Mn₅CoSiNi₂ (space group Cmcm) / ML-r2SCAN / phonon-limited resistivity at 300 K: 38 μΩ cm
Mo₂HfN₃ (molybdenum hafnium nitride) (space group P3̄m1), (011̄2) surface plane / ML-RPBE / adsorption energy of N by RPBE: -0.2 eV
Hf3Rh5 on Cd2SeTe(001) / ML-r2SCAN / interface energy: 0.8 J/m²
RbTlS₂ (rubidium thallium sulfide) (space group I4/mcm), rubidium vacancy (V_Rb) diffusion, ion charge: 2, path: the easiest / ML-r2SCAN+rVV10 on a learned potential's paths / migration barrier: 0.7 eV
In4SiSnRh2 (space group Pmc21) / ML-r2SCAN / formation energy: -0.3 eV per atom
glassy 73SnO₂-17ZnO-10GeO₂ (mol%) / ML-r2SCAN+rVV10 (remark: a learned potential made the glass) / density: 6.3 g/cm³
LaCoRhTi₂ intermetallic (space group I4̄m2) / ML-r2SCAN / shear modulus: 27 GPa
FrCsBi₂As₂F₁₄ (space group Cmc2₁) / ML-r2SCAN / electron effective mass: 2.2 electron masses
amorphous Si83Sc17 oxide / ML-r2SCAN (remark: a learned potential made the glass) / formation energy: -3.0 eV/atom
LiWO₄ (lithium tungsten oxide) (space group C2/c) / ML-r2SCANh (remark: without LO-TO splitting) / highest zone-center phonon: 1014 cm⁻¹
YTaO4 (space group Cmcm) / ML-r2SCAN+U (remark: without LO-TO splitting) / highest zone-center phonon: 883 cm⁻¹
Na₄Al₃Tl₂Ga₃Se₁₂ (space group P2/c) / ML-HSE06 with spin-orbit coupling where it matters, over all directions / electron effective mass: 0.7 electron masses
GdSbTe₂ (space group R3̄m) / ML-r2SCAN+rVV10 / formation energy: -0.9 eV per atom
LaFe₁₅InSi₁₅O₄₈ (space group P1) / ML-r2SCAN+U / formation energy: -2.5 eV per atom
Na(110) on top of Nb₂O₅(100) (B-type pentoxide type) / ML-r2SCAN+rVV10 with HSE06 band edges / electron barrier: 0.2 eV
Al4As3P (space group P-43m), Al vacancy, in the growth that favours it most / ML-r2SCAN with HSE06 band edges (remark: further charges may be stable) / formation energy with Fermi level in mid gap: 3.4 eV
Mg3BeTe4 (space group P63/mmc), Mg migration by the interstitial mechanism, charge: 2, path: the easiest / ML-r2SCAN+rVV10 on a learned potential's paths / migration barrier: 0.6 eV
Ag(111) on LaOBr(001) (matlockite structure) / ML-r2SCAN+rVV10 with HSE06 band edges / electron barrier: 1.4 eV
SrCaSn intermetallic (space group P6̄2m), (112̄1) surface plane, from the bulk band edges / ML-r2SCAN / ionization energy: 3.1 eV
TiN(100)/Mg₃Sb₂(0001) interface, fit 2 / ML-r2SCAN+rVV10 with HSE06 band edges (remark: this method failed a lab check) / electron barrier: 0.1 eV
Ir₆Zn intermetallic (space group Immm) / ML-r2SCAN / plasma frequency: 5.5 eV
ZnTe (space group Fm-3m), Te migration by the vacancy mechanism, charge: -2, path: the easiest / ML-r2SCAN on a learned potential's paths / migration barrier: 0.9 eV
ZrCr2 on Si(110) / ML-r2SCAN with HSE06 band edges (remark: this method failed a lab check) / electron barrier: 0.4 eV
glassy Hf₀.₇₈Al₀.₁₂Sr₀.₁O₁.₃₁₅N₀.₃₅ / ML-r2SCAN (remark: a learned potential made the glass) / static dielectric constant: 19
HfNb₂Ga₂ intermetallic (space group C222) / ML-r2SCAN / plasma frequency: 4.2 eV
4H-SiC–a-Al₀.₈Ta₀.₂O₁.₇ interface / ML-r2SCAN with hybrid band edges (remark: a learned potential made the glass; this method failed a lab check) / electron barrier: 0.9 eV
AgPd₂Se₃ (silver palladium selenide) (space group P3̄m1), temp. 300 K / ML-r2SCAN / isotopically pure lattice thermal conductivity: 1.3 W/(m K)
NbIr/Si(110) metal-semiconductor junction / ML-r2SCAN with HSE06 band edges (remark: this method failed a lab check) / electron barrier: 0.5 eV
Ca₂Ga₂Ag₇Pd₄Pt (space group Imm2) / ML-r2SCAN / shear modulus: 32 GPa
Au(111)/apatite-type Ca₅As₃O₁₂F(0001) interface / ML-r2SCAN+rVV10 with HSE06 band edges (remark: this method failed a lab check) / electron barrier: 3.1 eV
Ni₁₇GaAl₁₈S₃₆ (nickel gallium aluminum sulfide) (space group Cmmm) / ML-B3LYP / estimated band gap: 0.8 eV
Ba6Sc2Ga4O15 (space group Cc) / ML-r2SCAN / electronic permittivity by r2SCAN: 3.8